Read every value below as a machine-learned estimate of what the stated method would give, not as a calculation or measurement. Some random noise has been added.

The ML-predicted r2SCAN functional places the best-site segregation energy for the ZrSi2/SiGe(110) interface with C on the Si sublattice (remark: an idealized interface) at about -1.18 eV.
The ML-predicted r2SCAN best-site segregation energy for LaRh2 on Ge(110) with the Pt interstitial at the interface (remark: an idealized interface) is -2.66 eV.
According to ML-predicted r2SCAN, the dopant segregation energy for an extra B atom between lattice sites at the interface of TaB on Si(110) (remark: an idealized interface) equals -3.8 eV.
Result for a complex of interstitial Li and a single Cl interstitial at nearest-neighbour separation in germanium (remark: all defects neutral), ML-predicted HSE06 level, pairwise binding energy: 0.2 eV.
Within ML-predicted r2SCAN, the segregation energy (minimum dopant energy over interface sites minus its energy within the semiconductor) for the EuSi2 (ThSi2 type)/Si(110) heterointerface hosting C at an interstitial site (remark: an idealized interface) comes to -2.71 eV.
For an added Cl atom on top of the layer taken up by the S vacancy in monolayer MoS2, ML-predicted HSE06 gives the defect-pair binding energy (all species neutral, positive for attraction) as 3.8 eV.
Density functional theory with ML-predicted HSE06 puts the association energy (energy released on pairing, with all species neutral) for a single H interstitial and interstitial Al in adjacent positions in the germanium lattice at 1.8 eV.
For a system consisting of Mg occupying one Si site at the junction of HfGe (FeB type) and Si(001) (remark: an idealized interface), the ML-predicted r2SCAN best-site segregation energy is about -3.1 eV.
[ML-predicted HSE06] The binding energy of the added interstitial for an extra Co atom between lattice sites attached to the vacancy-centred B3V cluster in silicon (remark: all defects neutral) is 2.3 eV.
The ML-predicted r2SCAN number for the segregation energy (best interface site versus semiconductor bulk, negative values favour pile-up) of Sb substituting for Si sitting between the amorphous Ta0.8B0.2O2.3 film and the Si3Ge(001) surface (remark: an idealized interface; a learned potential made the glass) is about -0.5 eV.
If you need the interface segregation energy for a single Ni interstitial at the interface between ScNiGa2 and Si(001) (remark: an idealized interface), ML-predicted r2SCAN gives -2.1 eV.
The entry for a pair of adjacent defects in silicon comprising substitutional S and substitutional Zn records the ML-predicted HSE06 pairing energy (isolated neutral defects minus neutral pair, positive if bound) as about 2.46 eV.
In the ML-predicted r2SCAN description of the interface between Ag(111) and ZrO2-ended BaZrO3(001) (cubic perovskite structure) containing N impurities at 3.4e14 cm⁻² (remark: not checked against measurements), the work of separation after relaxation is 0.1 J/m².
For the Au(001)/Si-ended CoSi(111) (FeSi structure) interface after the addition of H at 12.1 atoms per nm² (remark: not checked against measurements), ML-predicted r2SCAN gives the separation energy per unit area (after relaxation, impurity kept on the side that minimizes the energy) as about 0.8 J/m².
Evaluating the segregation energy (minimum dopant energy over interface sites minus its energy within the semiconductor) for substitutional S on the Si site at the boundary between Si(001) and a film of Zr6FeAl2 (remark: an idealized interface) with ML-predicted r2SCAN gives -3.9 eV.
System: Hf at an interstitial site at the interface of ErAu (relaxed from COD 1510124) on SiGe(110) (remark: an idealized interface); functional: ML-predicted r2SCAN; segregation energy (negative when the best interface site is more stable than a site inside the semiconductor): -2.8 eV.
For zinc-blende GaP with the Al_i defect sitting right next to Zr at an interstitial site, the binding energy (energy released when two neutral defects form a neutral pair) at the ML-predicted HSE06 level of theory is 0.87 eV.
